TaNi₂TeS (2L) / ML-r²SCAN+rVV10 (remark: this method failed a lab check) / work of separation: 0.371 J/m^2
Y₃MnNiSnSe₇ (#11) / ML-r²SCAN+rVV10 / plasma frequency ωp: 1.13 eV
La₅Zn₄Al (#123) / ML-r2SCAN / estimated bandgap energy: 0.00 eV
K₂MgH₄(001) with a Sb(0001) overlayer / ML-r²SCAN+rVV10 with HSE06 band edges (remark: this method failed a lab check) / Schottky barrier Φn: 3.83 eV
La₂Lu₄Hf₆O₂₁ (#96) / ML-r2SCAN / hole effective mass mh*: 7.4 m0
TiAl₂Si₆Ni₁₀Ge₅ (#21) / ML-r2SCAN / plasma frequency ωp: 3.82 eV
La11YZrGe2Rh6 (I4mm) / ML-r2SCAN / ΔHf: -0.66 eV per atom
LaSc₂Al₃O₉ (#12), 300 K / ML-r²SCAN+U / isotopically pure κph: 5.6 W/(m K)
Be2TaBO6 (Ibam) / ML-HSE06 / estimated bandgap energy: 4.98 eV
Li₃HoP₂ (#164), substitutional zirconium on the holmium site (ZrHo), growth conditions most conducive to defect formation / ML-r²SCAN with HSE06 band edges (remark: further charges may be stable) / formation energy with the Fermi level at midgap: 0.03 eV
PbPdSeO₆ (#149) / ML-r2SCAN / hole effective mass mh*: 1.43 m0
I4/mmm NbGa3(112) on Pnma LaYO3(100) / ML-r²SCAN+rVV10 with HSE06 band edges (remark: this method failed a lab check) / Schottky barrier Φn: 2.67 eV